A machine-learned model estimated all of the following values to approximate the stated functional; they are not calculations or measurements. Some random noise has been added.

Method: estimated r²SCAN+rVV10; property: relaxed film-substrate work of separation; structure: an overlayer of Sn (100) on PdCoO2 (01-12) with 3.9 atoms/nm² of B at the buried interface (remark: this method has passed no lab check, and failed one on pairs that react); value: about 1.3 J m-2.
When the Nb (110)/Ta-terminated tungsten carbide-structured TaN (0001) junction incorporating 1.3e15 B atoms per square centimetre (remark: not checked against measurements) is treated with estimated r2SCAN, the relaxed interfacial work of separation is 5.4 J m-2.
Property: interfacial work of separation; system: an interface holding Mg at 0.70 monolayer coverage between Ru (0001) and Ti-terminated PbTiO3 (100) (remark: not checked against measurements); estimated r2SCAN value: 1.7 J m-2.
For the relaxed interfacial work of separation of a film of Tl (0001) on Ti-terminated Ti2AlN (0001) with 3.0e14 atoms/cm² of Zr at the interface (remark: this method has passed no lab check, and failed one on pairs that react), estimated r²SCAN+rVV10 yields about 2.47 J m-2.
In the case of the Pd (001)/O-terminated PtCoO2 (0001) interface with 2.4 atoms of H per square nanometre (remark: not checked against measurements), the work of separation (relaxed, with the impurity staying on whichever surface gives the lower energy) from estimated r2SCAN is about 1.00 J m-2.
The estimated r2SCAN number for the relaxed separation energy per unit area of Al (111) on ZrSi (210) with Al at a coverage of 0.62 ML trapped beneath the film (remark: not checked against measurements) is 1.7 J m-2.
The estimated r2SCAN value of the impurity-modified work of separation for the Cu (111)/Sr-terminated SrMoO3 (001) boundary decorated with F at a coverage of 0.27 ML (remark: not checked against measurements) is 0.2 J m-2.
We consider the interface between Pt (111) and baddeleyite-structured ZrO2 (001) containing 7.5 Cr atoms per square nanometre (remark: not checked against measurements), for which the estimated r2SCAN work of separation (relaxed, with the impurity staying on whichever surface gives the lower energy) is 1.9 J m-2.
When NiAl (110) on N-terminated tungsten carbide-structured TaN (10-12) with 1.3e15 C atoms per square centimetre trapped beneath the film (remark: this method has passed no lab check, and failed one on pairs that react) is treated with estimated r²SCAN+rVV10, the relaxed work of adhesion is 1.53 J m-2.
In this work, the relaxed work of separation (cost per unit area of detaching the film, with the impurity on the more favourable face) for the Ir (111)/MoB2 (01-12) interface with Cl at an areal density of 10.4 nm^-2 (remark: not checked against measurements) at the estimated r2SCAN level is 0.4 J m-2.
Density functional theory with estimated r2SCAN puts the work of separation after relaxation for a layer of NiAl (110) on a substrate of MgF2 (110) with an amount of Ti equivalent to 1/4 ML sandwiched between them (remark: not checked against measurements) at 0.75 J m-2.
The estimated r²SCAN+rVV10 prediction for the impurity-modified work of separation of the Sc (0001)/TiSi-terminated Ti5Si3 (0001) interface after the addition of an amount of F equivalent to 1/3 ML (remark: this method has passed no lab check, and failed one on pairs that react) is about 2.24 J m-2.
The predicted impurity-modified work of separation for the Ir (111)/Nb2O5 (110) junction incorporating Mg at 0.17 monolayer coverage (remark: not checked against measurements), using estimated r2SCAN, is 1.86 J m-2.
